Q: What does ML-r2SCAN+rVV10 give for a-Pb0.53Bi0.43P0.04Ox (remark: a learned potential made the glass)?
A: The mass density (ρ) is 8.1 g/cc.

Q: What does ML-r²SCAN give for Co–Ta–Zr metallic glass (64 at.% Co, 32 at.% Ta and 4 at.% Zr) (remark: a learned potential made the glass)?
A: The mass density (ρ) is 12.4 g/cc.

Q: What does ML-r2SCAN+rVV10 give for amorphous Hf38Sr33Si15La14 oxide (remark: a learned potential made the glass)?
A: The mass density (ρ) is 6.2 g/cc.

Task: estimate the ML-r2SCAN+rVV10 result for a-Ga–Ge–Si–Te (26 at.% Ga, 5 at.% Ge, 10 at.% Si and 59 at.% Te) (remark: a learned potential made the glass).
Answer: mass density (ρ) 5.0 g/cc

Task: estimate the ML-r²SCAN result for amorphous Fe36B43Co21 (remark: a learned potential made the glass).
Answer: mass density (ρ) 7.1 g/cc

Task: estimate the ML-r2SCAN+rVV10 result for a-B0.44Te0.33Si0.23Ox (remark: a learned potential made the glass).
Answer: mass density (ρ) 3.5 g/cc

Task: estimate the ML-r2SCAN+rVV10 result for a-Pb0.58Si0.42Ox (remark: a learned potential made the glass).
Answer: mass density (ρ) 6.3 g/cc

Task: estimate the ML-r2SCAN+rVV10 result for a-Ga0.59Ba0.23La0.18Ox (remark: a learned potential made the glass).
Answer: mass density (ρ) 5.3 g/cc

Q: What does ML-r²SCAN give for a-Fe–Ti–B (39 at.% Fe, 17 at.% Ti and 44 at.% B) (remark: a learned potential made the glass)?
A: The mass density (ρ) is 6.1 g/cc.

Q: What does ML-r2SCAN+rVV10 give for a-As–Sb–Se (32 at.% As, 19 at.% Sb and 49 at.% Se) (remark: a learned potential made the glass)?
A: The mass density (ρ) is 4.9 g/cc.

Task: estimate the ML-r2SCAN+rVV10 result for a-Si-Al-O-N (cation ratio Si:Al = 89:11, N/(N+O) = 0.48) (remark: a learned potential made the glass).
Answer: mass density (ρ) 2.8 g/cc

Task: estimate the ML-r2SCAN+rVV10 result for amorphous Ga67Sb21W12 oxide (remark: a learned potential made the glass).
Answer: mass density (ρ) 5.6 g/cc

Task: estimate the ML-r2SCAN+rVV10 result for a-Zn0.54Ge0.24Si0.22Ox (remark: a learned potential made the glass).
Answer: mass density (ρ) 4.4 g/cc

Task: estimate the ML-r2SCAN+rVV10 result for amorphous Al38Hf31La31 oxide (remark: a learned potential made the glass).
Answer: mass density (ρ) 6.3 g/cc

Q: What does ML-r²SCAN give for amorphous Si59La27B14 (remark: a learned potential made the glass)?
A: The mass density (ρ) is 4.9 g/cc.

Task: estimate the ML-r2SCAN+rVV10 result for amorphous Sb6Se86S8 (remark: a learned potential made the glass).
Answer: mass density (ρ) 4.2 g/cc

Task: estimate the ML-r2SCAN+rVV10 result for amorphous As22Sb45Te33 (remark: a learned potential made the glass).
Answer: mass density (ρ) 5.9 g/cc

Q: What does ML-r²SCAN give for amorphous Zr65Cu35 (remark: a learned potential made the glass)?
A: The mass density (ρ) is 7.1 g/cc.

Q: What does ML-r²SCAN give for amorphous Co55Fe19Al19Ta7 (remark: a learned potential made the glass)?
A: The mass density (ρ) is 8.3 g/cc.

Q: What does ML-r2SCAN+rVV10 give for a-La0.59Si0.28B0.13Ox (remark: a learned potential made the glass)?
A: The mass density (ρ) is 5.1 g/cc.

Q: What does ML-r2SCAN+rVV10 give for a-Si0.7Sr0.2B0.1Ox (remark: a learned potential made the glass)?
A: The mass density (ρ) is 2.7 g/cc.

Task: estimate the ML-r2SCAN+rVV10 result for a-Ca–Ag–Se (40 at.% Ca, 35 at.% Ag and 25 at.% Se) (remark: a learned potential made the glass).
Answer: mass density (ρ) 4.8 g/cc

Q: What does ML-r2SCAN+rVV10 give for a-TePbOx (Te:Pb = 77:23) (remark: a learned potential made the glass)?
A: The mass density (ρ) is 6.2 g/cc.

Q: What does ML-r2SCAN+rVV10 give for a-Mg0.44Hf0.42Y0.14Ox (remark: a learned potential made the glass)?
A: The mass density (ρ) is 6.6 g/cc.